Estimated by a model fitted to DFT

With surrogate HSE06, we obtain for the first-neighbour pair formed by the As_Ga substitutional defect and one Ga atom in place of a host O atom in monoclinic Ga2O3 (remark: shallow levels aren't counted) a +5/+3 ionization level above the VBM of 1.71 eV.
Calculations on the Ag_Zr-Be_Hf pair in HfZrO4 in Pc (an ordered alloy) with ML-predicted HSE06 (remark: shallow levels aren't counted) yield a ε(+1/0) referenced to the valence band edge of 0.71 eV.
With ML-HSE06, we obtain for Cr at an interstitial site with Mg occupying one Zr site as its nearest neighbour in monoclinic ZrO2 in P21/c (remark: shallow levels aren't counted) a transition level above valence band (-1/-2) of 4.48 eV.
Calculations on titanium on the hafnium site neighboring an interstitial vanadium atom in monoclinic hafnium oxide with surrogate HSE06 (remark: shallow levels aren't counted) yield a (+1/0) CTL above the VBM of 3.55 eV.
With ML-HSE06, we obtain for a vacancy of Si next to interstitial Fe in silicon (remark: shallow levels aren't counted) a ε(-1/-2) − E_V of 1.1 eV.
With ML-HSE06, we obtain for a complex of the C_O substitutional defect and Cl substituting for O at nearest-neighbour separation in bixbyite In2O3 in Ia-3 (remark: shallow levels aren't counted) an energy of the +3/+1 transition above the valence band top of 2.39 eV.
With ML-HSE06, we obtain for the Nb_Al-Sc_Al complex in 2H-AlN (remark: shallow levels aren't counted) a thermodynamic charge transition level (+1/0) from the valence band of 3.76 eV.
With ML-HSE06, we obtain for the Br-on-O substitution immediately neighbouring N occupying one O site in θ-Al2O3 (remark: shallow levels aren't counted) an energy of the +1/0 transition above the valence band top of 2.14 eV.